Approximate values from a learned model (not first-principles results)

monolayer PtTe2 on a Pd(111) electrode by ML-r²SCAN+rVV10 with HSE06 band edges (remark: this method failed a lab check) => Schottky barrier Φ_n 1.0 eV
monolayer h-BN on a Hf(0001) electrode by ML-r²SCAN+rVV10 with HSE06 band edges (remark: this method failed a lab check) => Schottky barrier Φ_n 2.0 eV
monolayer WSSe (Se side down) on a Sb(0001) electrode by ML-r²SCAN+rVV10 with HSE06 band edges (remark: this method failed a lab check) => Schottky barrier Φ_n 0.8 eV
monolayer MoSSe (S side down) on a Pb(110) electrode by ML-r²SCAN+rVV10 with HSE06 band edges (remark: this method failed a lab check) => Schottky barrier Φ_n 0.2 eV